Predictions of a model fitted to DFT for real and hypothetical materials (not simulated directly).

[ML-r²SCAN] Tb4Ti3O12 in P-1 (remark: 4f levels left out): r2SCAN gap without the coupling = 3.3 eV
[ML-r²SCAN] LiLaPu2N4 in Cmcm: r2SCAN gap without the coupling = 0.3 eV
[ML-r²SCAN] PtC2S2 in C2/m: r2SCAN gap without the coupling = 0.8 eV
[ML-r²SCAN] Ba2SrW3O12 in P-4: r2SCAN gap without the coupling = 4.7 eV
[ML-r²SCAN] Pb4Te3I2 in C2/m: r2SCAN gap without the coupling = 1.3 eV
[ML-r²SCAN] Mg2MnZnGa2H15 in P21/c: r2SCAN gap without the coupling = 1.8 eV
[ML-r²SCAN] C28H24Cu2N6O12 in P-1: r2SCAN gap without the coupling = 1.7 eV
[ML-r²SCAN] Hg2O(NO3) in P21/c: r2SCAN gap without the coupling = 1.8 eV
[ML-r²SCAN] Ca4TiAs4 in P-43n: r2SCAN gap without the coupling = 1.5 eV
[ML-r²SCAN] KMg2TcN4 in Pmn21: r2SCAN gap without the coupling = 2.3 eV
[ML-r²SCAN] Ba3CaY2Sb2O12 in P-1: r2SCAN gap without the coupling = 4.7 eV
[ML-r²SCAN] Ac3Pa2GeN7O2 in P21/c: r2SCAN gap without the coupling = 2.0 eV
[ML-r²SCAN] YScF2Cl4 in P-6m2: r2SCAN gap without the coupling = 4.0 eV
[ML-r²SCAN] SrHgZr2N4 in Cmcm: r2SCAN gap without the coupling = 1.0 eV
[ML-r²SCAN] Sn11GeSe24 in P-3m1: r2SCAN gap without the coupling = 0.4 eV
[ML-r²SCAN] C8H13FN4O3 in C2: r2SCAN gap without the coupling = 4.6 eV
[ML-r²SCAN] Rb2ThBr2Cl4 in I4/mmm: r2SCAN gap without the coupling = 5.0 eV
[ML-r²SCAN] AlSb2Te2Cl4 in P-1: r2SCAN gap without the coupling = 0.9 eV
[ML-r²SCAN] Mg(BH4)2 in I4122: r2SCAN gap without the coupling = 6.1 eV
[ML-r²SCAN] YF3 (yttrium trifluoride) in Pnma: r2SCAN gap without the coupling = 8.4 eV
[ML-r²SCAN] KNa3LiZn2P9 in I-43m: r2SCAN gap without the coupling = 1.7 eV
[ML-r²SCAN] BaYbOF3 in P21/c: r2SCAN gap without the coupling = 1.2 eV
[ML-r²SCAN] Y10Si2S3O16 in P21/c: r2SCAN gap without the coupling = 3.2 eV
[ML-r²SCAN] Fr2CaBr2F2 in P-42m: r2SCAN gap without the coupling = 5.1 eV